The numbers that follow are not calculations or measurements: all are machine-learned estimates of what the specified method would give. Some random noise has been added.

The estimated HSE06 association energy (positive = bound) for neutral pair from neutral constituents for the Al–Ta complex (Al$_{i}$–Ta$_{i}$) in zinc-blende gallium(III) antimonide is 1.0 eV.
Based on estimated HSE06, the E$_{bind}$ (positive if bound) for neutral defects for the fluorine–hafnium complex (F$_\text{i}$–Hf$_\text{i}$) in α-quartz germanium dioxide is estimated at 4.4 eV.
Based on estimated HSE06, the binding energy (positive if they attract) (between neutral defects) for the V_As–N_As complex in cubic gallium monoarsenide is estimated at 1.1 eV.
Turning to a vacancy–B defect pair (v_S–B_i) in tungstenite (S2W) (No. 194), the estimated HSE06 complex binding energy for neutral defects (positive = bound) amounts to 3.17 eV.
System: the Se-S pair (Se_O–S_O) in hafnon (HfSiO4); functional: estimated HSE06; binding energy (neutral defects, positive if bound): -0.24 eV.
The estimated HSE06 functional places the binding energy (positive if they attract) (between neutral defects) for a defect pair of substitutional gold on the gallium site and a missing gallium atom in 3C-GaP at 0.2 eV.
Here the Eb (positive = bound) for neutral pair from neutral constituents for a complex of Al-site Be and an Ag interstitial defect in rhombohedral AlLaO3 is given by estimated HSE06 as 5.47 eV.
The estimated HSE06 functional places the E_bind (neutral pair from neutral constituents, > 0 is attractive) for a Mo_B-Ag_i pair in h-boron nitride (P63/mmc) at 2.00 eV.
Estimated HSE06 puts the association energy (positive = bound) for neutral pair from neutral constituents for Br replacing O adjacent to Ba replacing Sc in cubic Sc₂O₃ at 4.86 eV.
We report the estimated HSE06 complex binding energy (positive means attraction) for neutral pair from neutral constituents for Li on Sn's site next to S on O's site in rutile SnO2 (P42/mnm) as 2.8 eV.
For interstitial Cr next to interstitial Na in tetragonal SrTiO3 (I4/mcm), estimated HSE06 gives the binding energy Eb (positive means attraction) for neutral defects as 0.70 eV.
Evaluating the association energy (neutral pair from neutral constituents, positive = bound) for aluminum at an interstitial site complexed with a strontium-on-scandium substitution (Alᵢ–Sr_Sc) in cubic scandium(III) oxide (Ia3̄, no. 206) with estimated HSE06 gives about 5.7 eV.
At the estimated HSE06 level, the pair binding energy (neutral charge states, negative if unbound) for substitutional bromine on the S site next to one chlorine atom adsorbed on the sheet in ML molybdenum disulfide is 1.7 eV.
Evaluating the Eb (neutral pair from neutral constituents, isolated defects minus complex) for a P_{Al}-Mo_{Al} pair in θ-Al2O3 (C2/m) with estimated HSE06 gives about 0.57 eV.
With estimated HSE06, the binding energy (neutral pair from neutral constituents, > 0 is attractive) for Mn on C's site next to interstitial Ru in C (Fd-3m) is 5.0 eV.
Turning to substitutional As on the P site paired with substitutional Sb on the Ga site (AsP–SbGa) in zinc-blende GaP (F-43m), the estimated HSE06 binding energy of the complex (neutral defects, energy released on pairing) amounts to 0.60 eV.
In this work, the binding energy (positive if they attract) (between neutral defects) for a Zn–Ag defect pair (Zn$_{\mathrm{i}}$–Ag$_{\mathrm{i}}$) in rhombohedral lanthanum aluminium oxide at the estimated HSE06 level is 0.0 eV.
For the pair binding energy (> 0 is attractive) for neutral pair from neutral constituents of the Te-Ti pair (Te_O–Ti_i) in beta-Ga2O3 (C2/m, #12), estimated HSE06 yields about -1.35 eV.
